Estimates, from a fitted model

Each compound, then its ML-estimated energy gap [electron-volts]
CdNa<sub>2</sub>GeS<sub>4</sub> = 2.93
KLaSiS<sub>2.4</sub>O<sub>1.6</sub> = 4.36
Nd<sub>2</sub>BaTe<sub>5</sub>O<sub>14</sub> = 3.61
AgAl0.91Ga0.09Te2 = 2.11
Al<sub>0.51</sub>In<sub>0.49</sub>N = 2.90
Sr<sub>1.1</sub>Eu<sub>0.9</sub>GeSe<sub>4</sub> = 2.06
Rb<sub>0.3</sub>Cs<sub>0.7</sub>C<sub>6</sub>Br<sub>4</sub>O<sub>2</sub> = 2.58
Nd<sub>3</sub>Te<sub>0.08</sub>WCl<sub>3</sub>O<sub>5.92</sub> = 3.39